Estimated by a model fitted to DFT

[surrogate r2SCAN+rVV10] hafnium diboride (10-11) [P6/mmm] deposited on titanium(0001) [P6_3/mmc]: ideal work of separation = 4.8 J m⁻²
[surrogate r2SCAN+rVV10] gallium(III) selenide (010) [Cc] deposited on Na3OCl(110) [Pm-3m]: ideal work of separation = 0.8 J m⁻²
[surrogate r2SCAN+rVV10] Pm-3m ScPt(110) on C2/c Ta2O5(100) (remark: this method failed a lab check: work of separation): ideal work of separation = 2 J m⁻²
[surrogate r2SCAN+rVV10] bismuth trifluoride (100) [Pnma] deposited on Na3OCl(100) [Pm-3m]: ideal work of separation = 1.5 J m⁻²
[surrogate r2SCAN+rVV10] Co2FeAl(110) [Fm-3m] deposited on silica(100) [P4_12_12] (remark: this method failed a lab check: work of separation): ideal work of separation = 2.3 J m⁻²
[surrogate r2SCAN+rVV10] nickel diantimonide (101) [Pnnm] deposited on iron monosilicide (110) [P2_13] (remark: this method failed a lab check: work of separation): ideal work of separation = 2.1 J m⁻²
[surrogate r2SCAN+rVV10] hafnium diboride (10-11) [P6/mmm] deposited on RbLaS2(10-14) [R-3m] (remark: this method failed a lab check: work of separation): ideal work of separation = 1.3 J m⁻²
[surrogate r2SCAN+rVV10] P-3m1 La2O3(01-11) on P63/mmc InSe(0001): ideal work of separation = 0.4 J m⁻²
[surrogate r2SCAN+rVV10] cobalt(0001) [P6_3/mmc] deposited on hafnium(10-11) [P6_3/mmc]: ideal work of separation = 4.5 J m⁻²
[surrogate r2SCAN+rVV10] P4/mmm K2PdCl4(001) on P63mc CdS(11-20): ideal work of separation = 0.3 J m⁻²
[surrogate r2SCAN+rVV10] Cmc21 MoP2(021) on P63/mmc Sr(0001): ideal work of separation = 1.9 J m⁻²
[surrogate r2SCAN+rVV10] magnesium(0001) on top of tin monoxide (001) (remark: this method failed a lab check: a work of adhesion's change between two substrates): ideal work of separation = 0.3 J m⁻²
[surrogate r2SCAN+rVV10] barium(110) on top of tantalum(V) nitride (011) (remark: this method failed its lab check): ideal work of separation = 2 J m⁻²
[surrogate r2SCAN+rVV10] magnesium scandium sulfide (110) [Fd-3m] deposited on copper germanium selenide (010) [Cc]: ideal work of separation = 0.7 J m⁻²
[surrogate r2SCAN+rVV10] Pnma PdGe(011) on Pbam PbZrO3(011) (remark: this method failed a lab check: work of separation): ideal work of separation = 1.2 J m⁻²
[surrogate r2SCAN+rVV10] VTc(110) [Pm-3m] deposited on molybdenum digermanide (001) [Pnma]: ideal work of separation = 4.1 J m⁻²
[surrogate r2SCAN+rVV10] ScPt(110) [Pm-3m] deposited on cesium hexafluorogermanate (110) [Fm-3m] (remark: this method failed a lab check: work of separation): ideal work of separation = 0.8 J m⁻²
[surrogate r2SCAN+rVV10] molybdenum mononitride (11-20) [P6_3mc] deposited on aluminum nitride (11-20) [P6_3mc] (remark: this method failed a lab check: work of separation): ideal work of separation = 3 J m⁻²
[surrogate r2SCAN+rVV10] osmium diantimonide (101) [Pnnm] deposited on potassium peroxide (010) [Cmce]: ideal work of separation = 0.9 J m⁻²
[surrogate r2SCAN+rVV10] copper dialuminide (211) [I4/mcm] deposited on lithium(110) [Im-3m]: ideal work of separation = 1.8 J m⁻²
[surrogate r2SCAN+rVV10] platinum manganese (110) [P4/mmm] deposited on ditungsten boride (101) [I4/mcm]: ideal work of separation = 4.3 J m⁻²
[surrogate r2SCAN+rVV10] hafnium(0001) [P6_3/mmc] deposited on molybdenum(110) [Im-3m]: ideal work of separation = 4.8 J m⁻²
[surrogate r2SCAN+rVV10] Sn(100) on PbWO4(101) (scheelite structure) (remark: this method failed a lab check: a work of adhesion's change between two substrates): ideal work of separation = 0.4 J m⁻²
[surrogate r2SCAN+rVV10] tin niobate (100) [C2/c] deposited on magnesium orthogermanate (111) [Fd-3m]: ideal work of separation = 1.7 J m⁻²